Compound, Space group, System, Functional, Remark, Result
a-Te-La-O (cation ratio Te:La = 79:21), -, -, ML-r2SCAN+rVV10, a learned potential made the glass, Young's modulus 43.9 GPa
CuBS2, I-42d, "N substituting for S, at the allowed chemical potentials that minimize its formation energy", ML-r2SCAN with HSE06 band edges, further charges may be stable, formation energy (EF = Eg/2) 1.92 eV
TcH3N2Ni2Na2, P-1, -, ML-r2SCAN+rVV10 and HSE06, -, static dielectric constant 10.5
I4/m Hf5Te4(100)/Fm-3m NaCl(100) interface, -, -, ML-r2SCAN+rVV10 with HSE06 band edges, this method failed a lab check, electron Schottky barrier 1.87 eV
beta-titanium, -, dilute solid solution of zirconium, ML-r2SCAN, -, solution energy relative to the elemental solute 0.40 eV
PdRb2F6, P-3m1, -, ML-HSE06, -, clamped-ion dielectric permittivity ε(∞) 2.39
Y2MoO6, P2/c, -, ML-r2SCAN+U and HSE06, -, clamped-ion dielectric permittivity ε(∞) 4.50
"junction between NaTaO3 and Sr0.5Pb0.5Hf0.5Ti0.5O3, coherently strained to (001)-oriented LaAl0.5Sc0.5O3", -, -, an ML model of a dielectric-dependent hybrid + spin-orbit coupling, this method failed a lab check, conduction band offset of Sr0.5Pb0.5Hf0.5Ti0.5O3 with respect to NaTaO3 0.29 eV
"amorphous SiO2/HfO2 with a mixed-oxide dipole layer (50% Ta, 50% Sn, 3.6×10¹⁴ cations/cm²)", -, -, ML-r2SCAN, a learned potential made the glass; this method failed a lab check; the HfO2 is largely crystalline, ΔVth -0.164 V
Al0.1875Ga0.8125As0.75Sb0.25/In0.5625Ga0.4375As0.8125Sb0.1875 on AlSb(001), -, -, ML-HSE06 + spin-orbit coupling, this method failed a lab check, valence band offset of Al0.1875Ga0.8125As0.75Sb0.25 with respect to In0.5625Ga0.4375As0.8125Sb0.1875 0.10 eV
a-Si31.1Al5.2La3.6O30.1N30.1, -, -, ML-r2SCAN+rVV10, a learned potential made the glass, energy of formation from the elements -2.06 eV atom⁻¹
amorphous Al67Zn25B8 oxynitride with 50% N, -, -, ML-r2SCAN with HSE06's shift, a learned potential made the glass; this method failed a lab check, estimated Tauc-plot optical bandgap 3.56 eV